Approximate values from a learned model for known or invented materials:

ML-r2SCAN+rVV10 run on Ba2AlBiTe5 (Pnma), (010) surface finished: γ_surf = 0.41 J m⁻²
ML-r2SCAN run on CaBi2O6 (P4_2/mnm), at a temperature of 300 K finished: kL (no isotope scattering) = 8.8 W/m·K
ML-r2SCAN+rVV10 run on orthorhombic perovskite NaMgF3(010) on triclinic HfZrO4(101) [baddeleyite (-101)] (remark: this method failed a lab check) finished: ideal work of separation (W_sep) = 1.50 J m⁻²
ML-r2SCAN+rVV10 with HSE06 band edges run on Cd(0001)/LaOCl(001) interface finished: Schottky barrier Φn = 1.41 eV